Task: estimate the ML-r²SCAN result for monoclinic Ta₆Zr₅ in C2/m.
Answer: longitudinal sound speed 4.16 km/s

Q: What does ML-r²SCAN give for orthorhombic MgPd₂Ga in Pnma?
A: The longitudinal sound speed is 4.54 km/s.

Q: What does ML-r²SCAN give for trigonal LiBaAsSe₃ in P3̄?
A: The longitudinal sound speed is 3.14 km/s.

Q: What does ML-r²SCAN give for cubic CuMn₂S₄ in Fd3̄m?
A: The longitudinal sound speed is 5.61 km/s.